Machine-learning estimates, not calculations

1. rhombohedral ZnTiO3(0001)/orthorhombic GdAlO3(110) interface: ML-estimated r2SCAN+rVV10 work of separation 1.87 J/m²
2. cubic ScPd3(111)/hexagonal Dy(0001) interface: ML-estimated r2SCAN+rVV10 work of separation 3.27 J/m²
3. I4/mmm Mn2Au(001) on Cmcm TaB(001): ML-estimated r2SCAN+rVV10 work of separation 4.34 J/m²
4. P-3m1 Nd2O2Se(01-11) on Fm-3m LiF(100): ML-estimated r2SCAN+rVV10 work of separation 0.58 J/m²
5. A15 W(110)/tetragonal Cu2ZnSiTe4(110) interface: ML-estimated r2SCAN+rVV10 (remark: this method failed a lab check: work of separation) work of separation 2.54 J/m²
6. hexagonal Tc(10-11)/hexagonal Ho(0001) interface: ML-estimated r2SCAN+rVV10 work of separation 4.04 J/m²
7. P42/mnm MgH2(101) on I41/amd TaBO4(110): ML-estimated r2SCAN+rVV10 work of separation 2.11 J/m²
8. R-3m Ti8C5(01-12) on Fd-3m ZnGa2O4(110): ML-estimated r2SCAN+rVV10 (remark: this method failed a lab check: work of separation) work of separation 2.55 J/m²